Estimates from a network trained on simulations for real and hypothetical materials (not calculations)

Cd on amorphous ZrO2 | ML-r2SCAN (remark: a learned potential made the glass; this method failed a lab check) | effective workfunction Φ_eff: 3.9 eV
MgGeN₂(010) grown on ZrSi(010) | ML-r2SCAN+rVV10 (remark: this method failed a lab check) | work of separation per unit area: 2.1 J m⁻²
TaAs(001) grown on PrMg(100) | ML-r2SCAN+rVV10 (remark: this method failed a lab check) | work of separation per unit area: 3.0 J m⁻²
δ-NbN(100) on an InSb(110) substrate | ML-r2SCAN+rVV10 with HSE06 band edges (remark: this method failed a lab check) | φBn: 0.0 eV